{"compound": "Au(111)/B-terminated ScB2(0001) interface", "method": "ML-r2SCAN+rVV10", "remark": "this method failed a lab check", "separation work [J m⁻²]": 2.9}
{"compound": "Zn(0001)/KBr(110) interface", "method": "ML-r2SCAN+rVV10", "remark": "this method failed a lab check", "separation work [J m⁻²]": 0.3}
{"compound": "La(001)/Zr-terminated Zr2SnC(0001) interface", "method": "ML-r2SCAN+rVV10", "remark": "this method failed a lab check", "separation work [J m⁻²]": 2.6}
{"compound": "Zn(0001)/Si-terminated Mo3Si(110) interface", "method": "ML-r2SCAN+rVV10", "remark": "this method failed a lab check", "separation work [J m⁻²]": 2.1}
{"compound": "Fe(110) on NiSi2(110) (fluorite structure)", "method": "ML-r2SCAN+rVV10", "remark": "this method failed a lab check", "separation work [J m⁻²]": 4.0}
{"compound": "Mg(0001)/ZnTiO3(10−14) interface", "method": "ML-r2SCAN+rVV10", "remark": "this method failed a lab check", "separation work [J m⁻²]": 1.3}
{"compound": "RuAl(110)/OsO2(101) interface", "method": "ML-r2SCAN+rVV10", "remark": "this method failed a lab check", "separation work [J m⁻²]": 3.0}
{"compound": "Nb(110)/ReB2(11−20) interface", "method": "ML-r2SCAN+rVV10", "remark": "this method failed a lab check", "separation work [J m⁻²]": 5.5}
{"compound": "K(110) on YB2(10−11) (aluminium diboride structure)", "method": "ML-r2SCAN+rVV10", "remark": "this method failed a lab check", "separation work [J m⁻²]": 0.7}
{"compound": "Na(110)/MgO(001) interface", "method": "ML-r2SCAN+rVV10", "remark": "this method failed a lab check", "separation work [J m⁻²]": 0.3}
{"compound": "W(110)/SrMoO4(001) interface", "method": "ML-r2SCAN+rVV10", "remark": "this method failed a lab check", "separation work [J m⁻²]": 1.6}
{"compound": "Rh(111) on Al2O3(0001) (corundum structure)", "method": "ML-r2SCAN+rVV10", "remark": "this method failed a lab check", "separation work [J m⁻²]": 1.3}
{"compound": "Sr(001)/Pb-terminated PbTiO3(100) interface", "method": "ML-r2SCAN+rVV10", "remark": "this method failed a lab check", "separation work [J m⁻²]": 1.0}
{"compound": "Ga(010)/B-terminated ScB2(0001) interface", "method": "ML-r2SCAN+rVV10", "remark": "this method failed a lab check", "separation work [J m⁻²]": 3.2}
{"compound": "Ti(0001)/Mo2C(101) interface", "method": "ML-r2SCAN+rVV10", "remark": "this method failed a lab check", "separation work [J m⁻²]": 5.3}
{"compound": "La(111)/HfSi2(101) interface", "method": "ML-r2SCAN+rVV10", "remark": "this method failed a lab check", "separation work [J m⁻²]": 2.9}
{"compound": "Tl(0001) on ScB2(10−11) (aluminium diboride structure)", "method": "ML-r2SCAN+rVV10", "remark": "this method failed a lab check", "separation work [J m⁻²]": 1.4}
{"compound": "Tl(0001)/Ta2Si(101) interface", "method": "ML-r2SCAN+rVV10", "remark": "this method failed a lab check", "separation work [J m⁻²]": 1.9}
{"compound": "Ru(0001)/Pt2Si(101) interface", "method": "ML-r2SCAN+rVV10", "remark": "this method failed a lab check", "separation work [J m⁻²]": 3.5}
{"compound": "Pd(111) on B-ended TiB2(0001) (aluminium diboride structure)", "method": "ML-r2SCAN+rVV10", "remark": "this method failed a lab check", "separation work [J m⁻²]": 4.5}
{"compound": "Fe(110)/N-terminated Ta2N(−12−11) interface", "method": "ML-r2SCAN+rVV10", "remark": "this method failed a lab check", "separation work [J m⁻²]": 3.8}
{"compound": "Al(001)/Ta3N5(110) interface", "method": "ML-r2SCAN+rVV10", "remark": "this method failed a lab check", "separation work [J m⁻²]": 1.4}
{"compound": "Hf(0001) on TiSi2(001) (C54 structure)", "method": "ML-r2SCAN+rVV10", "remark": "this method failed a lab check", "separation work [J m⁻²]": 4.1}
{"compound": "Ca(001)/LaGaO3(120) interface", "method": "ML-r2SCAN+rVV10", "remark": "this method failed a lab check", "separation work [J m⁻²]": 1.9}